# Learned estimates of DFT results for known or invented materials (not calculations)

AuInCr$_{4}$S$_{8}$ [F$\bar{4}$3m, cubic] | ML-r²SCAN | bulk modulus K 91 GPa
Zr$_{3}$Tl$_{8}$In$_{8}$SiS$_{24}$ [P2$_{1}$/m, monoclinic] | ML-r2SCAN+rVV10 | valence-band hole effective mass 1.12 m_0
Be5TeS4 [I41/amd], (101) surface, from the bulk band edges | ML-r²SCAN | valence band maximum below the vacuum level 6.01 eV
RhAg$_{4}$Zn$_{5}$ [P4/mmm, tetragonal] | ML-r²SCAN | shear modulus 35.6 GPa